Every entry in this file is a machine-learned estimate of what the listed functional would return, not a calculated or measured result. Some random noise has been added.

Applied to the Pd(111)/CaO(110) interface after the addition of 13.2 atoms of C per square nanometre (remark: not checked against measurements), estimated r2SCAN gives the interfacial work of separation (both surfaces relaxed, impurity retained by the one that binds it more strongly) as 1.7 J/m^2.
When a layer of Au(111) on a substrate of AlF3(01-12) with C at a dose of 8.3e14 cm^-2 sandwiched between them (remark: not checked against measurements) is treated with estimated r2SCAN, the relaxed adhesion energy (work per area to split the interface, minimized over which surface keeps the impurity) is 0.2 J/m^2.
According to estimated r2SCAN, the interfacial work of separation (both surfaces relaxed, impurity retained by the one that binds it more strongly) for Mg(0001) bonded to MgO(001) with 1 ML of O in between (remark: not checked against measurements) equals 1.72 J/m^2.
Estimated r2SCAN+rVV10 film-substrate work of separation (including relaxation, with the impurity remaining on the surface where it is more stable) for TiN(001)/rock salt-type TaN(001) with an amount of O equivalent to 0.28 ML between film and substrate (remark: this method has passed no lab check, and failed one on pairs that react): about 2.0 J/m^2.
When the interface between Cu(001) and rock salt-type TaN(110) containing B impurities at 4.9e14 cm⁻² (remark: not checked against measurements) is treated with estimated r2SCAN, the relaxed work of separation (cost per unit area of detaching the film, with the impurity on the more favourable face) is 3.5 J/m^2.
